## CaGe2B2O8 (space group Pnma, No. 62)
ML-DFT (r2SCAN) results
index of refraction: 1.70

## CuAlP2S6 (space group C2, No. 5)
ML-hybrid DFT (HSE06) results
index of refraction: 2.41

## MoMnF6 (space group P-1, No. 2)
ML-hybrid DFT (HSE06) results
index of refraction: 1.570

## RaZn2(BO3)2 (space group P212121)
ML-hybrid DFT (HSE06) results
index of refraction: 1.70

## Ra3Mo2O6N2 (space group R-3m, No. 166)
ML-hybrid DFT (HSE06) results
index of refraction: 1.94

## Ga5P3Se3 (space group Pmm2, No. 25)
ML-r2SCAN and r2SCAN+rVV10 results
index of refraction: 2.85

## InRuF6 (space group R-3m, No. 166)
ML-hybrid DFT (HSE06) results
index of refraction: 1.573

## Y2Ag3BiS6 (space group C2/m, No. 12)
ML-hybrid DFT (HSE06) results
index of refraction: 2.87

## YAl3N4 (space group Pm-3m)
ML-r2SCAN and HSE06 results
index of refraction: 2.43

## Na3Li3U2N6 (space group Cm, No. 8)
ML-r2SCAN, of the electrons alone, at long wavelengths results
index of refraction: 2.44

## CaMo2O6 (space group P21/c, No. 14)
ML-HSE06, of the electrons alone, at long wavelengths results
index of refraction: 2.54

## Ba6SnTe3Se3S2 (space group P-1)
ML-r2SCAN and r2SCAN+rVV10 results
index of refraction: 2.34